ML estimates for real and hypothetical materials (not simulated directly).

[an ML model of a dielectric-dependent hybrid + SOC] AgNbO₃–BiGaO₃ heterointerface grown on SrTiO₃(001) (remark: this method failed a lab check): barrier height for electrons going from AgNbO₃ to BiGaO₃ = 1.01 eV
[an ML model of a dielectric-dependent hybrid + SOC] BaTiO₃–Ba₀.₅Ca₀.₅TiO₃ heterointerface grown on SmScO₃(001) (remark: this method failed a lab check): barrier height for electrons going from BaTiO₃ to Ba₀.₅Ca₀.₅TiO₃ = 0.03 eV
[an ML model of a dielectric-dependent hybrid + SOC] β-Al0.75Ga1.25O3/β-In0.5Ga1.5O3 on β-Al0.25Ga1.75O3(010) (remark: this method failed a lab check): barrier height for electrons going from β-Al₀.₇₅Ga₁.₂₅O₃ to β-In₀.₅Ga₁.₅O₃ = -1.31 eV
[an ML model of a dielectric-dependent hybrid + SOC] β-Al₁.₅In₀.₂₅Ga₀.₂₅O₃–β-Al₀.₂₅In₀.₂₅Ga₁.₅O₃ heterointerface grown on β-Al₀.₂₅In₀.₅Ga₁.₂₅O₃(001) (remark: this method failed a lab check): barrier height for electrons going from β-Al₁.₅In₀.₂₅Ga₀.₂₅O₃ to β-Al₀.₂₅In₀.₂₅Ga₁.₅O₃ = -0.80 eV